Estimates for ideal, clean interfaces

Re(0001) on B-terminated Mo<sub>2</sub>B(001) by ML-estimated r2SCAN+rVV10 (remark: this method has passed no lab check, and failed one on pairs that react) → W<sub>sep</sub> 5.42 J/m2
Pb(001) on BaF2(110) (fluorite structure) by ML-estimated r2SCAN+rVV10 (remark: this method failed a lab check: a work of adhesion's change between two substrates) → W<sub>sep</sub> 0.27 J/m2
TiB(001)/Ir<sub>3</sub>Si(110) junction by ML-estimated r2SCAN+rVV10 → W<sub>sep</sub> 5.91 J/m2
ScB<sub>12</sub>(110)/Zr<sub>5</sub>Te<sub>4</sub>(100) junction by ML-estimated r2SCAN+rVV10 → W<sub>sep</sub> 1.29 J/m2
Cu<sub>2</sub>CdSiS<sub>4</sub>(010)/MgCl<sub>2</sub>(0001) junction by ML-estimated r2SCAN+rVV10 → W<sub>sep</sub> 0.21 J/m2
Fm-3m ScAs(100) on Im-3m Fe(110) by ML-estimated r2SCAN+rVV10 → W<sub>sep</sub> 2.51 J/m2
TaB<sub>2</sub>(0001)/CdTe(111)A junction by ML-estimated r2SCAN+rVV10 (remark: this method failed a lab check: work of separation) → W<sub>sep</sub> 2.11 J/m2
FeCo(110)/K<sub>2</sub>SnCl<sub>6</sub>(100) junction by ML-estimated r2SCAN+rVV10 (remark: this method failed a lab check: work of separation) → W<sub>sep</sub> 0.42 J/m2
NiS(11-20)/Ni<sub>2</sub>In<sub>3</sub>(0001) junction by ML-estimated r2SCAN+rVV10 → W<sub>sep</sub> 1.63 J/m2
Rh(111) on C54-structured TiSi<sub>2</sub>(010) by ML-estimated r2SCAN+rVV10 (remark: this method has passed no lab check, and failed one on pairs that react) → W<sub>sep</sub> 4.66 J/m2
monoclinic MoO<sub>2</sub>(010)/CaMg<sub>2</sub>N<sub>2</sub>(0001) junction by ML-estimated r2SCAN+rVV10 (remark: this method failed a lab check: work of separation) → W<sub>sep</sub> 1.38 J/m2
hexagonal YSi<sub>2</sub>(10-11)/Ca(100) junction by ML-estimated r2SCAN+rVV10 → W<sub>sep</sub> 1.72 J/m2
SrZrN<sub>2</sub>(10-14)/RbTmS<sub>2</sub>(10-14) junction by ML-estimated r2SCAN+rVV10 → W<sub>sep</sub> 0.88 J/m2
InGaSb<sub>2</sub>(001) [zincblende (100)]/CaCd<sub>2</sub>Sb<sub>2</sub>(10-11) junction by ML-estimated r2SCAN+rVV10 → W<sub>sep</sub> 0.64 J/m2
Mo(110) on VN(001) by ML-estimated r2SCAN+rVV10 (remark: this method has passed no lab check, and failed one on pairs that react) → W<sub>sep</sub> 2.87 J/m2
Pm-3n Nb3Sn(111) on Fm-3m ZrO2(111) by ML-estimated r2SCAN+rVV10 (remark: this method failed a lab check: work of separation) → W<sub>sep</sub> 1.68 J/m2
Pnma Ir2Si(001) on Pnma YFeO3(100) by ML-estimated r2SCAN+rVV10 (remark: this method failed a lab check: work of separation) → W<sub>sep</sub> 2.63 J/m2
Co<sub>2</sub>MnAl(110)/Bi<sub>2</sub>O<sub>2</sub>Se(103) junction by ML-estimated r2SCAN+rVV10 (remark: this method failed a lab check: work of separation) → W<sub>sep</sub> 1.61 J/m2
HfSiS(001)/LaSn<sub>3</sub>(100) junction by ML-estimated r2SCAN+rVV10 → W<sub>sep</sub> 1 J/m2
AlAs(100)/cubic CsPbBr<sub>3</sub>(100) junction by ML-estimated r2SCAN+rVV10 → W<sub>sep</sub> 1.01 J/m2
TaSi<sub>2</sub>(10-11)/La<sub>2</sub>O<sub>2</sub>Te(101) junction by ML-estimated r2SCAN+rVV10 (remark: this method failed a lab check: work of separation) → W<sub>sep</sub> 0.92 J/m2
tetragonal BaTiO<sub>3</sub>(100)/PrScO<sub>3</sub>(101) junction by ML-estimated r2SCAN+rVV10 → W<sub>sep</sub> 2.52 J/m2
Fm-3m HgPo(100) on Im-3m Nb(100) by ML-estimated r2SCAN+rVV10 → W<sub>sep</sub> 2.78 J/m2
RuAl(110) on Al<sub>2</sub>SiO<sub>5</sub>(101) by ML-estimated r2SCAN+rVV10 (remark: this method failed a lab check: a work of adhesion's change between two substrates) → W<sub>sep</sub> 1.03 J/m2
R-3m PdCoO2(0001) on P4/nmm LaOCl(001) by ML-estimated r2SCAN+rVV10 (remark: this method failed a lab check: work of separation) → W<sub>sep</sub> 1.13 J/m2
Fm-3m Co(111) on I4/mcm CuAl2(110) by ML-estimated r2SCAN+rVV10 → W<sub>sep</sub> 3.71 J/m2
Y<sub>3</sub>Ge<sub>5</sub>(011)/triclinic HfZrO<sub>4</sub>(001) [baddeleyite (001)] junction by ML-estimated r2SCAN+rVV10 (remark: this method failed a lab check: work of separation) → W<sub>sep</sub> 1.26 J/m2
La(001) on MgTiO<sub>3</sub>(10−14) by ML-estimated r2SCAN+rVV10 (remark: this method failed a lab check: a work of adhesion's change between two substrates) → W<sub>sep</sub> 1.22 J/m2
P-3m1 Ag2F(10-10) on P4/nmm TaMoN(001) by ML-estimated r2SCAN+rVV10 → W<sub>sep</sub> 1.92 J/m2
Sc<sub>5</sub>Ge<sub>3</sub>(10-10)/Ga(100) junction by ML-estimated r2SCAN+rVV10 → W<sub>sep</sub> 2.37 J/m2
TaSb<sub>2</sub>(001)/InTaO<sub>4</sub>(110) junction by ML-estimated r2SCAN+rVV10 (remark: this method failed a lab check: work of separation) → W<sub>sep</sub> 2.34 J/m2
NbB<sub>2</sub>(0001)/Pt<sub>2</sub>Si<sub>3</sub>(0001) junction by ML-estimated r2SCAN+rVV10 → W<sub>sep</sub> 4.39 J/m2